Surrogate-model predictions

formula & space group & case & theory & result \\
\hline
C & - & Ag_C with a neighbouring V_C, q = +2, diamond-cubic & estimated HSE06 & energy barrier for diffusion (excluding formation) 7.84 eV \\
ZrN & Fm-3m & B(N) diffusing via V(N), rock-salt & surrogate r2SCAN & hopping barrier for long-range diffusion 3.62 eV \\
SiC & - & O interstitial with charge +2, 4H & ML-predicted HSE06 & activation energy for migration 3.25 eV \\
WC-type TaN & - & N-site W with an adjacent N vacancy & estimated r2SCAN & migration barrier 4.78 eV \\
ZnO & - & I_O with a neighbouring V_O with charge +3, wurtzite & ML-estimated r2SCAN & migration enthalpy 1.88 eV \\
ordered crystalline indium gallium zinc oxide & - & diffusion of interstitial vanadium, +5 charge state & ML-predicted r2SCAN & migration barrier 1.6 eV \\
Ta & - & La_Ta with a neighbouring V_Ta, bcc & ML-r2SCAN & diffusion barrier 1.25 eV \\
Al2O3 & C2/m & palladium migration by the interstitial mechanism, θ-phase, charge +1 & ML-estimated HSE06 & kinetic barrier to long-range diffusion 0.36 eV \\
LiTaO3 & - & +3 state of Mn_int, rhombohedral & ML-estimated r2SCAN & energy barrier for diffusion (excluding formation) 1.56 eV \\
AlAs & F-43m & Ta migration by the interstitial mechanism, zinc-blende, charge +3 & ML-estimated HSE06 & kinetic barrier to long-range diffusion 1.95 eV \\
bixbyite In2O3 & - & +1 state of H_i & estimated r2SCAN & energy barrier for diffusion (excluding formation) 0.84 eV \\
SnO2 & - & 0 state of the interstitial Fe atom, rutile & surrogate r2SCAN & activation energy for migration 0.38 eV \\
WSe2 & - & interstitial Pt, q = 0, bulk 2H & estimated r2SCAN & activation energy for migration 1.2 eV \\
YF3 & - & Fe interstitial [+1], orthorhombic & ML-r2SCAN & migration energy 1.07 eV \\
MoS2 & P63/mmc & O in interstitial configuration, q = -2, bulk 2H & estimated HSE06 & migration barrier 1.62 eV \\
Nb & Im-3m & Y migration by the vacancy mechanism, bcc, on Nb's site, paired with a vacancy of Nb & ML-r2SCAN & energy barrier for diffusion (excluding formation) 1.13 eV \\
β-Ga2O3 & - & interstitial Pt atoms carrying total charge +4 & ML-r2SCAN & migration barrier 1.55 eV \\
InP & - & Ge interstitial, q = 0, zinc-blende & ML-HSE06 & hopping barrier for long-range diffusion 0.86 eV \\
CaF2 & Fm-3m & Cr on interstitial sites, q = +1, fluorite-type & estimated r2SCAN & migration barrier 1.49 eV \\
BN & - & Co(i) in the 0 charge state, hexagonal & surrogate r2SCAN & energy barrier for diffusion (excluding formation) 0.14 eV \\
Ge & Fd-3m & mobile interstitial Br carrying total charge -1, diamond-cubic & surrogate HSE06 & migration barrier 1.24 eV \\
MgO & - & diffusing Se interstitials with charge -2, rock-salt & ML-estimated r2SCAN & migration barrier 1.99 eV \\
La2O3 & - & As interstitial, q = +5, hexagonal & ML-predicted r2SCAN & hopping barrier for long-range diffusion 1.94 eV \\
NiSi & Pnma & O hopping via vacancies, orthorhombic, on Ni's site, paired with a vacancy of Ni & surrogate r2SCAN & migration enthalpy 2.31 eV \\